{"compound": "tetragonal CrSiTe2F", "space_group": "P4/mmm, No. 123", "method": "ML-r2SCAN meta-GGA", "product of resistivity and electron mean free path along the most favourable axis [×10⁻¹⁶ Ω m²]": 15.9}